Source of all values: a machine-learned model estimating the named method's output, not calculations or measurements. Some random noise has been added.

When the Sn_Ge substitutional defect located at the Ge(111)/NiSi2 (fluorite type) boundary (remark: an idealized interface) is treated with estimated r2SCAN, the interface segregation energy (lowest-energy interface site minus semiconductor bulk site) is -0.5 eV.
Our estimated r2SCAN estimate of the segregation energy for an interstitial Pt atom at the plane of contact between Sb and Ge(001) (remark: an idealized interface) is -2.2 eV.
With exchange and correlation described by estimated r2SCAN, the relaxed adhesion energy (work per area to split the interface, minimized over which surface keeps the impurity) for rutile-type TiO2(110) coated with Rh(001), with an amount of N equivalent to 0.95 ML at the boundary (remark: not checked against measurements) is 0.09 J/m².
The estimated r2SCAN value of the relaxed work of separation (impurity left on the energetically preferred surface) for Sr(001) on rock salt-type TiC(001) with 8.0 atoms of Mg per square nanometre where the two meet (remark: not checked against measurements) is about 1.0 J/m².
Here the minimum segregation energy (interface minus semiconductor interior, at the most favourable site) for substitutional Sb where NiGe (MnP type) meets SiGe(001) (remark: an idealized interface) is given by estimated r2SCAN as about -1.4 eV.
The table lists the estimated HSE06 pair stabilization energy (energy saved by combining two neutral defects into a neutral complex) for interstitial Cr adjacent to Ti on the Si sublattice in Si as 1.73 eV.
